| compound | symmetry | case | method | remark | result |
|---|---|---|---|---|---|
| cubic La2SrTe4 | Fd-3m | point defect V_Te | ML-DD-RSH-CAM | further charges may be stable | transition level above valence band (+1/0) 2.48 eV |
| Sb3Ge gate on amorphous SiO2 | - | - | ML-r2SCAN | a learned potential made the glass | unrelaxed work of separation 0.06 J/m² |